Estimates for ideal, clean interfaces

Calculations on the rhombohedral KSmS₂(0001)/hexagonal cadmium sulfide (0001)A interface with estimated r2SCAN+rVV10 yield a work of separation of 0.4 J/m². Calculations on Fd-3m TiW(100) [bcc (100)] on I41/amd GdVO4(110) with estimated r2SCAN+rVV10 (remark: this method failed a lab check: work of separation) yield a work of separation of 2.2 J/m². With estimated r2SCAN+rVV10, we obtain for the cubic lutetium titanate (100)/tetragonal Ca₄As₂O(001) interface a work of separation of 1 J/m². Calculations on the antiperovskite K₃OI(100)/cubic cesium lead chloride (100) interface with estimated r2SCAN+rVV10 yield a work of separation of 1.2 J/m². Calculations on the cubic LaMg(100)/cubic Pd₃Sn(111) interface with estimated r2SCAN+rVV10 yield a work of separation of 2.7 J/m². Calculations on P63mc ZnS(10-10) on Pmn21 Cu2CdSiS4(010) with estimated r2SCAN+rVV10 yield a work of separation of 0.6 J/m². Calculations on the orthorhombic Ca₃AsN(100)/zinc-blende beryllium telluride (110) interface with estimated r2SCAN+rVV10 yield a work of separation of 0.4 J/m². With estimated r2SCAN+rVV10, we obtain for Pnma Ir3Si4(100) on Fd-3m LuRh2(100) a work of separation of 4.1 J/m². With estimated r2SCAN+rVV10, we obtain for V(110) on InTaO4(−111) (wolframite structure) (remark: this method failed a lab check: a work of adhesion's change between two substrates) a work of separation of 3.1 J/m². With estimated r2SCAN+rVV10, we obtain for the fcc silver(110)/titanium disilicide (021) [Cmcm] interface a work of separation of 2 J/m². With estimated r2SCAN+rVV10, we obtain for the tantalum nitride (112̄0) [P6̄m2]/orthorhombic Ag₃Sn(100) interface a work of separation of 2.3 J/m². With estimated r2SCAN+rVV10, we obtain for the hexagonal rhenium(101̄0)/tantalum nitride (101̄0) [P6̄m2] interface a work of separation of 3.7 J/m².